Estimates for ideal, clean interfaces

Compound & Method & Remark & Work of separation [J/m2] \\
\hline
Ni(111) on B-ended NbB2(0001) (aluminium diboride structure) & ML-predicted r2SCAN+rVV10 & this method has passed no lab check, and failed one on pairs that react & 4.73 \\
Ibam Ti6Ge5(011) on P-3m1 TiTe2(0001) & ML-predicted r2SCAN+rVV10 & - & 1.5 \\
lanthanum dihydride (111) [Fm-3m] on top of chromium(100) [Im-3m] & ML-predicted r2SCAN+rVV10 & - & 1.43 \\
P4/mmm NbIr(110) on Pc Ag2ZnSiS4(010) & ML-predicted r2SCAN+rVV10 & this method failed a lab check: work of separation & 1.88 \\
Y2MoO6(100) [C2/c] on top of strontium tungstate (001) [I41/a] & ML-predicted r2SCAN+rVV10 & - & 1.17 \\
nickel arsenide (10-10) [P63/mmc] on top of lithium selenide (111) [Fm-3m] & ML-predicted r2SCAN+rVV10 & this method failed a lab check: work of separation & 0.41 \\
Cu3Al(100) [Pmmn] on top of zinc cyanamide (110) [I-42d] & ML-predicted r2SCAN+rVV10 & this method failed a lab check: work of separation & 0.77 \\
MgAu(111) [Pm-3m] on top of Si3Ge(110) [P-4m2] [diamond structure (100)] & ML-predicted r2SCAN+rVV10 & this method failed a lab check: work of separation & 2.14 \\
dihafnium silicide (001) [I4/mcm] on top of magnesium fluoride (100) [P42/mnm] & ML-predicted r2SCAN+rVV10 & this method failed a lab check: work of separation & 0.99 \\
diiron boride (101) [I4/mcm] on top of yttrium monosilicide (010) [Cmcm] & ML-predicted r2SCAN+rVV10 & - & 2.73 \\
PdCoO2(0001) [R-3m] on top of Hf3Te2(001) [I4/mmm] & ML-predicted r2SCAN+rVV10 & - & 2.19 \\
manganese telluride (10-12) [P63/mmc] on top of tin selenide (100) [Pnma] & ML-predicted r2SCAN+rVV10 & - & 0.45 \\
ScPt3(111) [Pm-3m] on top of titanium silicon carbide (0001) [P63/mmc] & ML-predicted r2SCAN+rVV10 & - & 5.03 \\
aluminum tantalate (001) [Pbcn] on top of strontium selenide (100) [Fm-3m] & ML-predicted r2SCAN+rVV10 & - & 0.83 \\
Pbca ZnAs(001) on P42/mbc PdSe(100) & ML-predicted r2SCAN+rVV10 & - & 1.46 \\
P6/mmm YGa2(0001) on P63/mmc Tb(10-11) & ML-predicted r2SCAN+rVV10 & - & 2.49 \\